triclinic Ba$_{2}$InTe$_{4}$ (space group P$\bar{1}$)
functional: ML-r2SCAN+rVV10
valence-band hole effective mass: 1.26 m_0

rhombohedral FeScLu$_{2}$O$_{6}$ (space group R3)
functional: ML-r2SCAN+U
valence-band hole effective mass: 7.4 m_0

tetragonal Cs$_{2}$SnBrCl$_{5}$ (space group I4mm)
functional: ML-r2SCAN meta-GGA
valence-band hole effective mass: 2.08 m_0

Ti2O3(SO4) (space group Cccm)
functional: ML-r2SCAN meta-GGA
valence-band hole effective mass: 2.84 m_0